Approximate values from a learned model for known or invented materials

ML-r2SCAN+rVV10 predicts that the (0 0 1) face of Cs4Ag2GaAsS8 (#2) has an ionization potential of 4.10 eV.